Q: What does ML-r2SCAN give for the (010) surface of Zr3Al3Ni6Ir2 (space group Pmna)?
A: The workfunction is 4.19 eV.

Q: What does an ML model of the study of a defect (r2SCAN+rVV10, against HSE06's band edges) give for the point defect H_i in RbLiSrCl4 (space group P2_1/m) (remark: further charges may be stable)?
A: The defect formation energy for a midgap Fermi level, minimized over the allowed atomic chemical potentials is 2.12 eV.

Task: estimate the ML-r2SCAN result for Dy2GaIn4Si2 (space group I4/mmm).
Answer: rigidity modulus 31.2 GPa

Q: What does ML-r2SCAN with HSE06 band edges give for the point defect F_O in RaIn2O4 (space group Pnma) (in the growth limit that most favours this defect) (remark: further charges may be stable)?
A: The E_form (EF at midgap) is -0.76 eV.

Task: estimate the ML-r2SCAN result for LuWN3 (space group Cm).
Answer: electronic part of the relative permittivity (εel) 7.53

Task: estimate the ML-r2SCAN+D3 result for amorphous Si20Ge27Se53 (remark: a learned potential made the glass).
Answer: estimated band gap excluding tail states 1.71 eV

Task: estimate the ML-HSE06 + SOC result for the junction between GaAs0.4375Sb0.5625 and In0.8125Ga0.1875As0.75P0.25, coherently strained to (001)-oriented InP (remark: this method failed a lab check).
Answer: VBM of GaAs0.4375Sb0.5625 relative to In0.8125Ga0.1875As0.75P0.25 0.47 eV

Q: What does ML-r2SCAN give for the (10-1) surface of NaAl2NbN4 (space group P2_1)?
A: The valence band maximum below the vacuum level is 4.30 eV.

Task: estimate the ML-r2SCAN+rVV10 result for the single-layer HfSe2/TaN(110) interface.
Answer: unrelaxed work of separation W_sep 1.58 J/m^2

Task: estimate the ML-r2SCAN+rVV10 with HSE06 band edges result for a film of Ru(0001) on pseudobrookite-type Ta3N5(011).
Answer: electron Schottky barrier 0.35 eV

Task: estimate the ML-r2SCAN result for Mg2Cr2Rh3 (space group R-3m).
Answer: ħω_p 2.74 eV

Q: What does ML-r2SCAN+rVV10 give for glassy La0.54Si0.29Hf0.17O1.73 (remark: a learned potential made the glass)?
A: The density is 5.86 g cm⁻³.